Estimated by a model fitted to DFT

Rh(111) (Fm-3m)/Ru5Si3(110) (Pbam) | estimated r2SCAN+rVV10 | work of interfacial separation 4.49 J/m^2
Zr(0001) (P63/mmc)/Si(100) (Fd-3m) | estimated r2SCAN+rVV10 (remark: this method failed a lab check: work of separation) | work of interfacial separation 3.61 J/m^2
TiAl(101)/TaN-terminated ε-Fe2N-type Ta2N(−12−11) | estimated r2SCAN+rVV10 (remark: this method has passed no lab check, and failed one on pairs that react) | work of separation (WoS) 3.89 J/m^2
Pnma ZrPtGe(100) on C2/m Hf2Te(100) | estimated r2SCAN+rVV10 | work of interfacial separation 2.3 J/m^2
I41/a CaZnF4(101) on F-43m GaP(110) | estimated r2SCAN+rVV10 | work of interfacial separation 1.11 J/m^2
Fe2B(211) (I4/mcm)/Mo(100) (Im-3m) | estimated r2SCAN+rVV10 | work of interfacial separation 4.97 J/m^2
Pd(111) (Fm-3m)/YSF(0001) (P63/mmc) | estimated r2SCAN+rVV10 (remark: this method failed a lab check: work of separation) | work of interfacial separation 0.62 J/m^2
NiSb(0001) (P63/mmc)/Ca3GeO(110) (Imma) | estimated r2SCAN+rVV10 (remark: this method failed a lab check: work of separation) | work of interfacial separation 2.18 J/m^2
Ba2ZnSb2(110) (Ibam)/NaYS2(0001) (R-3m) | estimated r2SCAN+rVV10 | work of interfacial separation 0.74 J/m^2
NbSe3(10-1) (P21/m)/V(110) (Im-3m) | estimated r2SCAN+rVV10 | work of interfacial separation 2.56 J/m^2
RhTe(10-10) (P63/mmc)/YZn(100) (Pm-3m) | estimated r2SCAN+rVV10 | work of interfacial separation 2.79 J/m^2
BaAg2(112) (Imma)/Dy2O3(110) (Ia-3) | estimated r2SCAN+rVV10 (remark: this method failed a lab check: work of separation) | work of interfacial separation 1.17 J/m^2
YPd3(111) (Pm-3m)/Pd2Si(0001) (P-62m) | estimated r2SCAN+rVV10 | work of interfacial separation 3.03 J/m^2
Pnma PbBr2(001) on R-3m LiRhO2(0001) | estimated r2SCAN+rVV10 | work of interfacial separation 0.4 J/m^2
TiB(001) (Pnma)/Ti5Te4(110) (I4/m) | estimated r2SCAN+rVV10 | work of interfacial separation 1.88 J/m^2
TaO2(100) (P42/mnm)/In(101) (I4/mmm) | estimated r2SCAN+rVV10 | work of interfacial separation 0.38 J/m^2
RbO(001) (Immm)/KMgF3(100) (Pm-3m) | estimated r2SCAN+rVV10 | work of interfacial separation 0.26 J/m^2
Mg(0001)/O-terminated delafossite-type PtCoO2(01−11) | estimated r2SCAN+rVV10 (remark: this method has passed no lab check, and failed one on pairs that react) | work of separation (WoS) 3.18 J/m^2
Cmcm VB(010) on C2/m BaBiO3(111) | estimated r2SCAN+rVV10 (remark: this method failed a lab check: work of separation) | work of interfacial separation 3.87 J/m^2
Hf(10-11) (P63/mmc)/ZrTe3(001) (P21/m) | estimated r2SCAN+rVV10 | work of interfacial separation 2.3 J/m^2
K(111) (Im-3m)/YCo5(10-10) (P6/mmm) | estimated r2SCAN+rVV10 | work of interfacial separation 1.43 J/m^2
LaNi2(100) (Fd-3m)/LiC(011) (Immm) | estimated r2SCAN+rVV10 (remark: this method failed a lab check: work of separation) | work of interfacial separation 1.62 J/m^2
FePt(001) (P4/mmm)/VTc(111) (Pm-3m) | estimated r2SCAN+rVV10 | work of interfacial separation 4.79 J/m^2
P63/mmc Sr(0001) on Im-3m Ta(111) | estimated r2SCAN+rVV10 | work of interfacial separation 2.05 J/m^2